crystal  symmetry  case  method  remark  result
Ca2IrNiSn2  #12  -  ML-DFT (r2SCAN)  -  bulk modulus B0 76 GPa
BaCaF12Sn2  #17  -  ML-r²SCAN+rVV10  -  E_form -3.37 eV atom⁻¹
Fe2MoO6  #14  (10-2)-oriented surface  ML-RPBE  -  adsorption energy of atomic hydrogen at the GGA-RPBE level -0.67 eV
Au3Cu5  #65  -  ML-DFT (r2SCAN)  -  bulk resistivity at room temperature 3.36 μΩ·cm
Ti3C2Cl2/single-layer HfSe2  -  -  ML-r²SCAN+rVV10 with HSE06 band edges  this method failed a lab check  Schottky barrier Φn 0.23 eV
amorphous As11Ge6Te83  -  -  an ML model of a learned potential  -  density 5.61 g/cm^3
C2/m BaBiO3(111) on Fm-3m KF(100), fit 2  -  -  ML-r²SCAN+rVV10 with HSE06 band edges  -  band offset VBM(film) − VBM(substrate) 4.17 eV
As3Si5V4  #99  -  ML-DFT (r2SCAN)  -  shear modulus G 134 GPa
YPt3(110) on a BaCu2Se2(100) substrate  -  -  ML-r²SCAN+rVV10  this method failed a lab check  separation work 2.62 J m-2
Sr3Sn2O7  Cmc21  -  ML-DFT (r2SCAN)  -  isotope-pure κph at T = 300 K, averaged over directions (BTE, r2SCAN) 2.66 W m⁻¹ K⁻¹
amorphous Si50Ca36Zr14 oxide  -  -  ML-r²SCAN+rVV10  a learned potential made the glass  density 3.09 g/cm^3
Ca3Ga2N4  #14  at a temperature of 300 K  ML-DFT (r2SCAN)  -  kL (no isotope scattering) 4.5 W m⁻¹ K⁻¹